# Estimates from a network trained on simulations for real and hypothetical materials

ML-DFT-r2SCAN predicts that amorphous Ni-P-Zr (38 at.% P and 21 at.% Zr, balance Ni) (remark: a learned potential made the glass; the modulus is about 15% above a fully relaxed glass's) has a Young's modulus (Y) of 140 GPa. ML-DFT-r2SCAN predicts that orthorhombic La₁₀Al₄Ge₁₅Pd₆ (Pmmn, orthorhombic) has an estimated energy band gap of 0.00 eV. ML-DFT-r2SCAN predicts that a WMo/amorphous Al₂O₃ gate stack (remark: a learned potential made the glass) has a work per unit area to separate the interface without relaxation of 2.33 J/m2. ML-DFT-r2SCAN predicts that orthorhombic LaY₂Sc₉Cu₁₂ (Pmna, orthorhombic) has a formation enthalpy of -0.23 eV/atom. ML-DFT-r2SCAN predicts that hexagonal CuMnO₃ (101̄0) (P6₃/mmc, hexagonal) has an ionisation energy of 5.91 eV. ML-DFT-r2SCAN predicts that trigonal Ti₂Nb₃Ga (P3̄m1, trigonal) has a formation enthalpy of -0.15 eV/atom. ML-DFT-r2SCAN predicts that a crystalline Pd₃Ti/amorphous Al₂O₃ gate stack, interfacial oxygen 4.5 nm⁻² (remark: a learned potential made the glass; this method failed a lab check) has an effective work function of the metal on the dielectric of 5.15 eV. ML-r2SCAN+U+rVV10 gives Tl2MoBr4Cl2 (C2/m) an estimated energy band gap of 0.82 eV. ML-DFT-r2SCAN gives the (11-20) surface of CsAsF6 (R-3) an ionisation energy of 9.78 eV. ML-DFT-r2SCAN predicts that monoclinic CaMg₂Al₂N₄ (Cm, monoclinic) has a conduction-band effective mass of 0.35 m₀. ML-r2SCAN+rVV10 with HSE06 band edges predicts that the ilmenite-type MgTiO₃(0001)/Ag(111) interface has an n-type barrier height of 2.42 eV. ML-r2SCAN+rVV10 predicts that monoclinic CaZrGe₂O₇ (P2₁/c, monoclinic) has a bulk modulus B0 of 104 GPa. ML-DFT-HSE06 predicts that tetragonal Th₁₉Cr₁₆N₂ (I4̄, tetragonal) has an estimated energy band gap of 0.00 eV. ML-DFT-PBEsol predicts that the (001) surface of Mg4InSn3 (Pmmm) has a workfunction of 4.03 eV. ML-r2SCAN, quasi-harmonic to first order gives hexagonal CaRh₆B₄ (P6/mmm, hexagonal) a mean linear thermal expansion coefficient at 300 K from r2SCAN of 7.7 ppm/°C. ML-r2SCAN+rVV10 predicts that monoclinic In₂Se₅ (201̄) (C2/m, monoclinic) has an ionisation energy of 5.58 eV.